{"compound": "Cu6 Nb1 S8 V1", "space_group": "P-42m", "method": "ML-r2SCAN+rVV10", "predicted hydrostatic deformation potential of the gap (dE_g/dlnV) [eV]": -0.02}
{"compound": "C12H9BrO", "space_group": "I4/m", "method": "ML-r2SCAN+rVV10", "predicted hydrostatic deformation potential of the gap (dE_g/dlnV) [eV]": 1.28}
{"compound": "O26 Si4 Sr3 Ta6", "space_group": "P-62m", "method": "ML-DFT (r2SCAN)", "predicted hydrostatic deformation potential of the gap (dE_g/dlnV) [eV]": -4.81}
{"compound": "Bi1 Ga1 O3", "space_group": "P4mm", "method": "ML-r2SCAN+U", "predicted hydrostatic deformation potential of the gap (dE_g/dlnV) [eV]": -0.09}
{"compound": "Cs1 F6 Re1 S1", "space_group": "P2_1/c", "method": "ML-DFT (r2SCAN)", "predicted hydrostatic deformation potential of the gap (dE_g/dlnV) [eV]": 0.12}
{"compound": "Au1 S4 Sc1 Zn2", "space_group": "I-42m", "method": "ML-DFT (r2SCAN)", "predicted hydrostatic deformation potential of the gap (dE_g/dlnV) [eV]": -2.62}
{"compound": "CsNa3Al2In6Te14", "space_group": "C2/m", "method": "ML-r2SCAN+rVV10", "predicted hydrostatic deformation potential of the gap (dE_g/dlnV) [eV]": 1.00}
{"compound": "Au9 Dy2 Nb3 S11 Se6 Zr1", "space_group": "P1", "method": "ML-DFT (r2SCAN)", "remark": "4f levels left out", "predicted hydrostatic deformation potential of the gap (dE_g/dlnV) [eV]": 1.75}
{"compound": "Ba2HoSbO6", "space_group": "P21/c", "method": "ML-DFT (r2SCAN)", "remark": "4f levels left out", "predicted hydrostatic deformation potential of the gap (dE_g/dlnV) [eV]": -10.47}
{"compound": "C6H6O6", "space_group": "P21/c", "method": "ML-r2SCAN+rVV10", "predicted hydrostatic deformation potential of the gap (dE_g/dlnV) [eV]": 1.51}
{"compound": "LiTiO(PO4)", "space_group": "Amm2", "method": "ML-DFT (r2SCAN)", "predicted hydrostatic deformation potential of the gap (dE_g/dlnV) [eV]": -1.45}
{"compound": "C1 O3 Zn2", "space_group": "Cc", "method": "ML-r2SCAN+U", "predicted hydrostatic deformation potential of the gap (dE_g/dlnV) [eV]": -0.78}
{"compound": "Fe5 Hf5 O30 Sb3 Ta2", "space_group": "Pm", "method": "ML-r2SCAN+U", "predicted hydrostatic deformation potential of the gap (dE_g/dlnV) [eV]": -1.42}
{"compound": "SrZn(CN2)2", "space_group": "Pbca", "method": "ML-DFT (r2SCAN)", "predicted hydrostatic deformation potential of the gap (dE_g/dlnV) [eV]": -1.96}
{"compound": "NiGa3As2Se2", "space_group": "P-4m2", "method": "ML-DFT (r2SCAN)", "predicted hydrostatic deformation potential of the gap (dE_g/dlnV) [eV]": -1.82}
{"compound": "As1 H1 Mn1 O3", "space_group": "P-31m", "method": "ML-r2SCAN+U", "predicted hydrostatic deformation potential of the gap (dE_g/dlnV) [eV]": 2.69}
{"compound": "F8 Hf1 Li4", "space_group": "C2/m", "method": "ML-DFT (r2SCAN)", "predicted hydrostatic deformation potential of the gap (dE_g/dlnV) [eV]": -0.58}
{"compound": "Dy1 N6 O18 Y1", "space_group": "P2_1/c", "method": "ML-r2SCAN+rVV10", "remark": "4f levels left out", "predicted hydrostatic deformation potential of the gap (dE_g/dlnV) [eV]": 0.11}
{"compound": "I1 La2 O4 Pr1", "space_group": "P4/mmm", "method": "ML-DFT (r2SCAN)", "remark": "4f levels left out", "predicted hydrostatic deformation potential of the gap (dE_g/dlnV) [eV]": -1.50}
{"compound": "Ga2 Mn3 S10 Ti1", "space_group": "P4_2/mmc", "method": "ML-r2SCAN+rVV10", "predicted hydrostatic deformation potential of the gap (dE_g/dlnV) [eV]": 1.11}
{"compound": "Nb1 O20 Sb4 Ta3", "space_group": "Pm", "method": "ML-DFT (r2SCAN)", "predicted hydrostatic deformation potential of the gap (dE_g/dlnV) [eV]": -5.99}
{"compound": "Ba1 Cs1 Te4 V1", "space_group": "P2_1/m", "method": "ML-r2SCAN+rVV10", "predicted hydrostatic deformation potential of the gap (dE_g/dlnV) [eV]": 1.72}
{"compound": "YPS4 (yttrium thiophosphate)", "space_group": "P-1", "method": "ML-r2SCAN+rVV10", "predicted hydrostatic deformation potential of the gap (dE_g/dlnV) [eV]": 1.80}
{"compound": "Al4 Cr2 O9", "space_group": "P-3c1", "method": "ML-r2SCAN+U", "predicted hydrostatic deformation potential of the gap (dE_g/dlnV) [eV]": -2.64}
{"compound": "O5 Y2 Zn2", "space_group": "Pbam", "method": "ML-DFT (r2SCAN)", "predicted hydrostatic deformation potential of the gap (dE_g/dlnV) [eV]": -1.44}
{"compound": "Nb1 Ni2 O24 S6 Ti3", "space_group": "R3", "method": "ML-r2SCAN+U", "predicted hydrostatic deformation potential of the gap (dE_g/dlnV) [eV]": 0.28}
{"compound": "Sr2Cu2SeSF2", "space_group": "P4mm", "method": "ML-DFT (r2SCAN)", "predicted hydrostatic deformation potential of the gap (dE_g/dlnV) [eV]": -4.92}
{"compound": "ZnCr2TiO6", "space_group": "P-1", "method": "ML-r2SCAN+U", "predicted hydrostatic deformation potential of the gap (dE_g/dlnV) [eV]": 0.25}
{"compound": "Na2TiF6 (sodium hexafluorotitanate)", "space_group": "P-3c1", "method": "ML-DFT (r2SCAN)", "predicted hydrostatic deformation potential of the gap (dE_g/dlnV) [eV]": -0.59}
{"compound": "Rb3TlS3", "space_group": "P21/c", "method": "ML-DFT (r2SCAN)", "predicted hydrostatic deformation potential of the gap (dE_g/dlnV) [eV]": -1.86}
{"compound": "Ge3 Nb3 O14 Sn1 Ta1", "space_group": "Fd-3m", "method": "ML-DFT (r2SCAN)", "predicted hydrostatic deformation potential of the gap (dE_g/dlnV) [eV]": 2.48}
{"compound": "Ge5 Na4 S5 Se7", "space_group": "P-1", "method": "ML-r2SCAN+rVV10", "predicted hydrostatic deformation potential of the gap (dE_g/dlnV) [eV]": 0.12}